Rough figures, taken from calculations and perturbed at random

approximate r2SCAN gives Na migration by the interstitial mechanism in HfO2 [P21/c] (monoclinic, charge +1) a diffusion barrier (within the (-1 0 2) plane) of 2.34 eV.